Estimates, from a fitted model

Columns: ML-estimated band-gap energy [eV]; ML-estimated Young modulus [GPa]
Se$_{0.59}$Te$_{0.41}$ is 1.12, 36.3
AgBiO$_{0.1}$Se$_{1.1}$S$_{0.4}$Te$_{0.4}$ is 0.45, 45.2
KCs0.7Na0.3Te is 2.71, 17.5
Sr$_{3}$Bi$_{2}$Te$_{2}$Se$_{4}$ is 0.72, 56
FeBr3O9 (P63) is 2.42, 44.1
CeLuSe$_{3}$ is 1.13, 81
Sc$_{4}$Te$_{3}$Zr$_{3}$Se$_{9}$ is 0.59, 60
Sn$_{0.7}$Ge$_{0.3}$Se (Pnma, orthorhombic) is 0.95, 43.1
C0.2Si0.8 is 1.12, 216
GdRhO$_{3}$ is 1.74, 200
Sn$_{0.89}$Ca$_{0.11}$S is 1.22, 48.7
NaCdSb is 0.50, 34.0
Ca2FeGe2S6O is 2.38, 55
KYPdO$_{3}$ is 1.76, 132
BaSe0.3S2.7 (P-421m) is 2.41, 53
Si$_{0.73}$Ge$_{0.27}$ is 1.03, 144
C$_{0.4}$Pd$_{0.6}$O is 2.22, 49.6
TlAg$_{0.95}$Li$_{0.05}$Se$_{2}$ is 0.86, 31.0
Al$_{0.9}$Ga$_{0.1}$Sb$_{0.5}$As$_{0.5}$ is 1.58, 87
Nb$_{3}$C$_{10}$N$_{2}$O$_{12}$ is 3.32, 32.3
Cs$_{3}$Bi$_{1.92}$Sb$_{0.08}$Br$_{9}$ is 2.58, 17.7
InSb$_{2}$Se$_{4}$Br$_{0.94}$Cl$_{0.06}$ is 1.37, 34.1
ZrTlVS$_{4}$ is 0.86, 54
LiIn$_{1.2}$Ga$_{0.8}$CuSe$_{4}$ is 1.70, 54